Approximate values: calculated results with some random noise added.

Here the complex binding energy for neutral pair from neutral constituents (isolated defects minus complex) for a germanium–silicon defect pair (Ge_Ga–Si_Ga) in wurtzite gallium nitride (No. 186) is given by approximate HSE06 as -0.3 eV.
Going by approximate HSE06, the complex binding energy for neutral pair from neutral constituents (isolated defects minus complex) for interstitial H next to interstitial H in 2H-WS2 (P63/mmc) should be 3.18 eV.
The short answer is that the approximate HSE06 complex binding energy for neutral pair from neutral constituents (isolated defects minus complex) for an aluminum–fluorine defect pair (Al_Si–F_i) in 4H-silicon carbide (No. 186) is about 2.96 eV.
Within approximate HSE06, the complex binding energy for neutral pair from neutral constituents (isolated defects minus complex) for B on Si's site next to a vacancy of O in HfSiO4 (I41/amd) comes to about 3.39 eV.
